ML-DFT-r2SCAN gives Sc<sub>8</sub>Ga<sub>4</sub>Ni<sub>6</sub>PIr<sub>3</sub>Rh<sub>2</sub> (R3m, #160) a formation energy from the elements of -0.84 eV per atom.
ML-DFT-r2SCAN gives Hf<sub>5</sub>H<sub>8</sub> (I4/m, #87) a formation energy from the elements of -0.51 eV per atom.